Predictions of a model fitted to DFT for materials that may not exist (not calculations)

## BaIn2O4 (space group Cmcm), absolute temperature 300 K
ML-DFT-r2SCAN results
frequency below which heat is carried (50%): 61 cm-1

## Li4V9Ir2O20 (space group C2), absolute temperature 300 K
ML-r2SCAN+U results
frequency below which heat is carried (50%): 62 cm-1

## Li3LaAs2 (space group P-3m1), at 300 K
ML-DFT-r2SCAN results
frequency below which heat is carried (50%): 60 cm-1

## nickel(II) metavanadate (space group I4/mcm), absolute temperature 300 K
ML-r2SCAN+U results
frequency below which heat is carried (50%): 75 cm-1

## V2Co2Cu2O9 (space group Pbcn), at 300 K
ML-r2SCAN+U results
frequency below which heat is carried (50%): 56 cm-1

## CuAuSe4 (space group P2/c), at 300 K
ML-DFT-r2SCAN results
frequency below which heat is carried (50%): 32 cm-1

## Sr5Te4Se (space group Immm), at 300 K
ML-r2SCAN+rVV10 results
frequency below which heat is carried (50%): 52 cm-1

## SrCa2O3 (space group Cc), at 300 K
ML-DFT-r2SCAN results
frequency below which heat is carried (50%): 67 cm-1

## ZnIn4As4Te (space group I-4), absolute temperature 300 K
ML-DFT-r2SCAN results
frequency below which heat is carried (50%): 31 cm-1

## anhydrous magnesium chloride (space group P-3m1), absolute temperature 300 K
ML-r2SCAN+rVV10 results
frequency below which heat is carried (50%): 86 cm-1

## Sr2MnTiSe5 (space group Cmc2_1), absolute temperature 300 K
ML-r2SCAN+rVV10 results
frequency below which heat is carried (50%): 40 cm-1

## Nb2AlGaO8 (space group C2), at 300 K
ML-r2SCAN+U results
frequency below which heat is carried (50%): 74 cm-1

## Ca3Ga2Sb4 (space group C2/c), at 300 K
ML-DFT-r2SCAN results
frequency below which heat is carried (50%): 31 cm-1

## Zn8In2Se10S (space group C2), absolute temperature 300 K
ML-r2SCAN+rVV10 results
frequency below which heat is carried (50%): 34 cm-1

## RbBPO4F (space group Cc), absolute temperature 300 K
ML-DFT-r2SCAN results
frequency below which heat is carried (50%): 117 cm-1

## RbLiBeF4 (space group P6_3), absolute temperature 300 K
ML-DFT-r2SCAN results
frequency below which heat is carried (50%): 57 cm-1

## Mg2(BO3)F (space group Pnma), at 300 K
ML-DFT-r2SCAN results
frequency below which heat is carried (50%): 116 cm-1

## Ga4Ag4TeSe8 (space group P4_122), absolute temperature 300 K
ML-r2SCAN+rVV10 results
frequency below which heat is carried (50%): 21 cm-1

## ScTa3SO8 (space group P6_3mc), absolute temperature 300 K
ML-DFT-r2SCAN results
frequency below which heat is carried (50%): 48 cm-1

## Si3SnBiP3O12 (space group P-1), at 300 K
ML-DFT-r2SCAN results
frequency below which heat is carried (50%): 40 cm-1

## Ba3Fe3SbSi2O14 (space group P321), absolute temperature 300 K
ML-r2SCAN+U results
frequency below which heat is carried (50%): 45 cm-1

## Sr2CaSb2 (space group Cmc21), at 300 K
ML-r2SCAN+rVV10 results
frequency below which heat is carried (50%): 32 cm-1

## NaBeP (space group P4/nmm), absolute temperature 300 K
ML-DFT-r2SCAN results
frequency below which heat is carried (50%): 122 cm-1

## AgNiIrF6 (space group P-31c), absolute temperature 300 K
ML-r2SCAN+U results
frequency below which heat is carried (50%): 42 cm-1